Crystal; Symmetry; System; Theory; Remark; Result
MgTi2; Cmcm; (021) surface; ML-r²SCAN; -; surface energy 1.55 J/m²
HgMo3O10; P21/c, no. 14; Mn_Mo center, in the growth regime where the defect forms most readily; ML-r2SCAN with HSE06 band edges; further charges may be stable; defect formation energy E^f for a mid-gap Fermi level 2.77 eV
W on In2AsP(001); -; -; ML-r²SCAN; -; specific interfacial energy 1.49 J/m²
O10Te8Zr9; I4/mmm, no. 139; -; ML-r2SCAN+rVV10; -; formation energy from the elements -2.58 eV per atom
Gd2O15Rb2SnTe3; P1, no. 1; temperature: 300; ML-r²SCAN; -; directionally averaged lattice thermal conductivity κ_l at 300 K for a monoisotopic composition (Peierls–Boltzmann equation, r2SCAN) 2.48 W/mK
Se3TeY3; I4132, no. 214; -; ML-HSE; -; predicted energy band gap 0.00 eV
IrAsSe; Cm; -; ML-r2SCAN+rVV10; without LO-TO splitting; highest optical phonon frequency at Γ 284 1/cm
Ge2YZr; Cmcm, no. 63; -; ML-GGA-PBEsol; -; bulk elastic modulus 106 GPa
TaRu/AlGaAs2(110) Schottky contact; -; -; ML-r²SCAN; -; specific interfacial energy 0.61 J/m²
CuGaMnS3; Cm, no. 8; -; ML-r²SCAN; -; bulk elastic modulus 74 GPa
NbS4V; Pmma, no. 51; -; ML-G0W0 with spin-orbit coupling; -; predicted energy band gap 0.64 eV
Zn16RhSi15O48; P1; -; ML-r2SCANh; -; high-frequency dielectric constant ε_∞ 2.98